Rough figures, taken from calculations and perturbed at random.

Approximate HSE binding energy for neutral defects (positive means attraction) for the (N_O–Hf_Ga) defect complex in β-Ga₂O₃: about 2.63 eV.
Approximate r²SCAN | Li on Ga's site next to S on O's site in β-Ga2O3 (C2/m) | relative energy of the most stable configuration found at 4.49 Å separation (q = -2, closest pair set to zero) | about 0.2 eV
This section concerns Pb_Ge or Pb_Si at the Si₀.₇₅Ge₀.₂₅/Si(001) interface (1.69×10¹⁴ per cm²) (remark: the alloy is an ordered stand-in), whose E(impurity at interface) − E(impurity in bulk Si) in approximate r²SCAN is about -0.02 eV.
Property: hole barrier from Ca(OH)₂ into AlOCl; system: a bilayer with AlOCl on top of Ca(OH)₂ (remark: this method failed a lab check: barrier for holes); approximate r²SCAN+rVV10 with HSE06 band edges value: 2.8 eV.
At the approximate r²SCAN (Ansatz, on VASP's structure, spin orbit: False) level, the E_seg relative to the bulk for P substituting for Si in plane 4 (site 1, 4 Si neighbors) at the a-Pt₀.₅₀Si₀.₅₀/Si interface, sample 3 is about -0.8 eV.
The value we adopt for the approximate r²SCAN metastable (0/-) CTL above the VBM of the (Hᵢ–Ga_Mg) defect complex in B1 MgO is 5.77 eV.
Density functional theory with approximate HSE puts the interfacial segregation energy relative to bulk InP for Sc replacing Ga or In at the interface of In₀.₅Ga₀.₅As grown on InP(001) (1.43×10¹⁴ per cm²) at about 0.05 eV.
Density functional theory with approximate r²SCAN puts the (0 0 1) in-plane migration barrier (upper bound) for Brᵢ migration in ordered crystalline ZnGaInO₄ (P2/m, charge state +1) at 1.50 eV.
Evaluating the hole barrier from SrTi₀.₂₅Ge₀.₇₅O₃ into La₀.₅Y₀.₅ScO₃ for the SrTi₀.₂₅Ge₀.₇₅O₃/La₀.₅Y₀.₅ScO₃ interface, strained to SrTiO₃ (001) with approximate dielectric-dependent hybrid+SOC gives about 0.0 eV.
